These calculated values have been blurred a little, so none is exact

Compound; Space group; System; Functional; Remark; Result
monoclinic HfO2; P21/c; Nb atom occupying a Hf site next to a Si atom occupying a Hf site; approximate HSE06; -; +1/0 level, VBM-referenced 4.25 eV
alpha-Al2O3; R-3c; Zr at a site normally held by Al in the first coordination shell of C substituting for O; approximate HSE06; -; +3/+2 level relative to the VBM 2.52 eV
4H-SiC; -; Sc on Si's site next to interstitial C; approximate HSE06; -; transition level above valence band (+1/0) 1.56 eV
wurtzite AlN; -; Ga_Al-Y_Al complex; approximate HSE06; at or just beyond a band edge in HSE06; transition level for 0/-1 relative to the VBM 5.86 eV
monoclinic ZrO2; -; Ga in place of one Zr atom; approximate HSE06; the host may rearrange around Ga_Zr(+1); +1/0 thermodynamic level (from VBM) 0.66 eV
bixbyite Y2O3; -; Hf_Y substitution next to a N atom occupying an O site; approximate HSE06; -; +1/0 level relative to the VBM 2.84 eV